Approximate values from a learned model (not calculations).

At the ML-r²SCAN level, the interface between WPd and Al2O3, with 2 O/nm² at the interface (remark: a learned potential made the glass; this method failed a lab check) shows an effective work function of 4.7 eV.
At the ML-HSE06+SOC level, the interface of In0.375Al0.4375Ga0.1875As with In0.5625Al0.0625Ga0.375As (substrate: GaSb(001)) (remark: this method failed a lab check) shows a valence band offset E_v(In0.375Al0.4375Ga0.1875As) − E_v(In0.5625Al0.0625Ga0.375As) of -0.1 eV.
According to ML-r²SCAN, Sr2Ag5BiS6 (space group #12) has an electron band mass of 0.5 m_e.
According to ML-HSE, Li4Ni3Ti5O16 (space group #8) has a high-frequency dielectric constant ε_∞ of 5.1.